Values estimated by a neural network for real and hypothetical materials (not first-principles results)

[ML-r2SCAN with hybrid band edges] Al₀.₇Y₀.₃O₁.₀₉N₀.₂₇ on GaP (remark: a learned potential made the glass; this method failed a lab check): CBO (Al₀.₇Y₀.₃O₁.₀₉N₀.₂₇ relative to GaP) = 1.4 eV